# Learned estimates of DFT results for materials that may not exist

- PdIn2Se4 in I4/m: ML-r2SCAN+rVV10 mean lattice thermal conductivity with one isotope of each element at 300 K by the Boltzmann equation in r2SCAN 4.1 W/(m K)
- Ba3AgNb2O9 in C2/m, for T = 300 K: ML-r2SCAN meta-GGA isotopically pure lattice thermal conductivity 2.07 W/(m K)
- Mg3MnSe4 in P-43m: ML-r2SCAN meta-GGA mean lattice thermal conductivity with one isotope of each element at 300 K by the Boltzmann equation in r2SCAN 16.6 W/(m K)
- Rb2CeScS4 in P2/m, for T = 300 K: ML-r2SCAN+rVV10 isotopically pure lattice thermal conductivity 2.92 W/(m K)
- AuInS3 in P21/m: ML-r2SCAN+rVV10 mean lattice thermal conductivity with one isotope of each element at 300 K by the Boltzmann equation in r2SCAN 4.7 W/(m K)
- ordered SrSn2Te2.5S2.5 in Pccn, for T = 300 K: ML-r2SCAN+rVV10 isotopically pure lattice thermal conductivity 0.54 W/(m K)
- Ca2Er2ZrV3O13 in C2/m, for T = 300 K: ML-r2SCAN meta-GGA isotopically pure lattice thermal conductivity 3.20 W/(m K)
- Ba2Li2GeSe2S3 in Pnma, for T = 300 K: ML-r2SCAN+rVV10 isotopically pure lattice thermal conductivity 1.37 W/(m K)
- Cs2Rb2UTe4Se4 in P-3, at 300 K: ML-r2SCAN+rVV10 isotopically pure lattice thermal conductivity 0.33 W/(m K)
- CrGa2Ag2Te3O16 in P1, for T = 300 K: ML-r2SCAN meta-GGA isotopically pure lattice thermal conductivity 2.38 W/(m K)
- Mg2CuO3 in Cmc21, temperature: 300: ML-r2SCAN meta-GGA mean lattice thermal conductivity with one isotope of each element at 300 K by the Boltzmann equation in r2SCAN 17.1 W/(m K)
- SmAlBi2O6 in P-1, for T = 300 K: ML-r2SCAN meta-GGA isotopically pure lattice thermal conductivity 1.81 W/(m K)